Output of a DFT surrogate for materials that may not exist (not calculations)

At the ML-r²SCAN level, the neutral point defect V_Gd in Gd3Cd (Fm-3m) (gadolinium-rich environment) shows a formation energy E_f of 1.3 eV. At the ML-r2SCAN+rVV10 with HSE06 band edges level, a cubic ZrN (100) contact to cubic SrTiO3 (100) (remark: this method failed a lab check) shows a Schottky barrier Φ_n of 0.1 eV.